# Approximate values from a learned model for known or invented materials (not calculations)

With ML-r²SCAN+rVV10, we obtain for melt-quenched amorphous Ti0.89Y0.11O1.34N0.4 (remark: a learned potential made the glass) an energy of formation of -2.9 eV per atom.

With ML-r²SCAN+rVV10, we obtain for amorphous Sr66Al18P16 oxide (remark: a learned potential made the glass) an energy of formation of -3.2 eV per atom.

Calculations on melt-quenched amorphous Ga2O3-ZnO-MgO (molar ratio 38.9:55.6:5.6) with ML-r²SCAN+rVV10 (remark: a learned potential made the glass) yield an energy of formation of -1.9 eV per atom.

Calculations on melt-quenched amorphous Sb57Se41As2 with ML-r²SCAN+rVV10 (remark: a learned potential made the glass) yield an energy of formation of -0.1 eV per atom.

With ML-r²SCAN+rVV10, we obtain for melt-quenched amorphous SiO2-doped TiO2 (16 mol% SiO2) (remark: a learned potential made the glass) an energy of formation of -3.2 eV per atom.

With ML-r²SCAN+rVV10, we obtain for amorphous In49Ti51 at 2.952 g/cm³ (remark: a learned potential made the glass) an energy of formation of 0.1 eV per atom.

With ML-r²SCAN+rVV10, we obtain for melt-quenched amorphous S47Y24Te18Ga11 (remark: a learned potential made the glass) an energy of formation of -1.2 eV per atom.

With ML-r²SCAN+rVV10, we obtain for melt-quenched amorphous Ga2O3-Al2O3-SnO2 (molar ratio 63.7:13.3:23) (remark: a learned potential made the glass) an energy of formation of -2.1 eV per atom.

With ML-r²SCAN+rVV10, we obtain for amorphous Sb36Ge40Te18S6 (remark: a learned potential made the glass) an energy of formation of 0.1 eV per atom.

Calculations on amorphous Ti38La30Hf22Fe10 oxide with ML-r²SCAN+rVV10 (remark: a learned potential made the glass) yield an energy of formation of -3.5 eV per atom.

Calculations on melt-quenched amorphous Te47Si47Sb6 with ML-r²SCAN+rVV10 (remark: a learned potential made the glass) yield an energy of formation of 0.1 eV per atom.

Calculations on melt-quenched amorphous SiO2-In2O3-Al2O3-ZnO (molar ratio 53.7:24.2:10.1:12.1) with ML-r²SCAN+rVV10 (remark: a learned potential made the glass) yield an energy of formation of -2.5 eV per atom.